Within ML-r2SCAN with HSE06's shift, glassy SiAlO$_{x}$N$_{y}$ (Si:Al = 95:5, O:N = 40:60) (remark: a learned potential made the glass; this method failed a lab check) is found to have an estimated Tauc gap energy E$_{T}$ of 5.01 eV.
glassy Zr$_{0.51}$Mg$_{0.36}$Al$_{0.13}$O$_{1.575}$ was studied in ML-r2SCAN with HSE06's shift (remark: a learned potential made the glass; this method failed a lab check), where its estimated Tauc gap energy E$_{T}$ equals 5.36 eV.
glassy Si$_{0.86}$Ti$_{0.14}$O$_{2}$ was studied in ML-r2SCAN with HSE06's shift (remark: a learned potential made the glass; this method failed a lab check), where its estimated Tauc gap energy E$_{T}$ equals 5.12 eV.
glassy SiBO$_{x}$N$_{y}$ (Si:B = 81:19, O:N = 55:45) was studied in ML-r2SCAN with HSE06's shift (remark: a learned potential made the glass; this method failed a lab check), where its estimated Tauc gap energy E$_{T}$ equals 5.15 eV.
glassy Ti$_{0.76}$La$_{0.24}$O$_{1.88}$ was studied in ML-r2SCAN with HSE06's shift (remark: a learned potential made the glass; this method failed a lab check), where its estimated Tauc gap energy E$_{T}$ equals 4.21 eV.
Within ML-r2SCAN with HSE06's shift, amorphous Cu70Ta30 oxide (remark: a learned potential made the glass; this method failed a lab check) is found to have an estimated Tauc gap energy E$_{T}$ of 3.88 eV.
Within ML-r2SCAN with HSE06's shift, glassy HfSiLiO$_{x}$N$_{y}$ (Hf:Si:Li = 43:31:26, O:N = 72:28) (remark: a learned potential made the glass; this method failed a lab check) is found to have an estimated Tauc gap energy E$_{T}$ of 4.25 eV.
amorphous Si80Ca20 oxynitride with 48% N was studied in ML-r2SCAN with HSE06's shift (remark: a learned potential made the glass; this method failed a lab check), where its estimated Tauc gap energy E$_{T}$ equals 5.16 eV.
Within ML-r2SCAN with HSE06's shift, glassy Sb$_{0.34}$Se$_{0.2}$S$_{0.46}$ (remark: a learned potential made the glass; this method failed a lab check) is found to have an estimated Tauc gap energy E$_{T}$ of 1.53 eV.
glassy Al$_{0.81}$B$_{0.16}$Zr$_{0.03}$O$_{1.515}$ was studied in ML-r2SCAN with HSE06's shift (remark: a learned potential made the glass; this method failed a lab check), where its estimated Tauc gap energy E$_{T}$ equals 5.81 eV.
glassy Ti$_{0.39}$Ta$_{0.24}$Nb$_{0.24}$Si$_{0.13}$O$_{2.24}$ was studied in ML-r2SCAN with HSE06's shift (remark: a learned potential made the glass; this method failed a lab check), where its estimated Tauc gap energy E$_{T}$ equals 4.24 eV.
amorphous Sn73Mg27 oxide was studied in ML-r2SCAN with HSE06's shift (remark: a learned potential made the glass; this method failed a lab check), where its estimated Tauc gap energy E$_{T}$ equals 2.56 eV.